# Predictions of a model fitted to DFT for materials that may not exist

Q: What does ML-r2SCAN+rVV10 give for melt-quenched amorphous Sn-In-Ge-O (cation ratio Sn:In:Ge = 44:35:21) (remark: a learned potential made the glass)?
A: The elastic modulus (E) is 109 GPa.

Q: What does ML-r2SCAN give for amorphous iron-titanium-boron (73 at.% Fe, 14 at.% Ti and 13 at.% B) (remark: a learned potential made the glass; the modulus is about 15% above a fully relaxed glass's)?
A: The elastic modulus (E) is 147 GPa.